1. Co (0001)/CdF₂ (110): ML-r2SCAN+rVV10 with HSE06 band edges n-type Schottky barrier height 0.6 eV
2. triclinic La₃CrTi₃O₁₂(101) slab (No. 1), from the bulk band edges: ML-r2SCAN+U valence band maximum below the vacuum level 5.3 eV